crystal, symmetry, case, functional, remark, result
K2MgNiSi2O7, P312, -, ML-r2SCAN+U, -, estimated least direct gap 4.4 eV
ScTaTiZn2Pt11, P4/mmm, -, ML-DFT-r2SCAN, "probably metallic, and in good metals electrons carry most of the heat", minimum lattice thermal conductivity 0.8 W/(m K)
SbTe4As3Se4, P1, -, ML-r2SCAN+rVV10 and r2SCAN, -, size of hydrostatic d 21.7 pC/N
Ba4Mg3B12H2O26, P-1, -, ML-DFT-r2SCAN, -, highest polar longitudinal frequency 3114 cm-1
Cd9Cu3ReBr24O3, P-1, at 300 K, ML-r2SCAN+rVV10, -, lattice thermal conductivity (c) 0.4 W/(m K)
PdTiF6, I4/mmm, -, ML-r2SCAN shifted to the HSE06 gap, -, refractive index at 589 nm (across c) 1.6
Mg4NiO6, R-3c, -, ML-DFT-HSE06, -, estimated least direct gap 3.2 eV
MnSb11, Immm, -, ML-DFT-r2SCAN, -, spin polarisation at Fermi level -5 %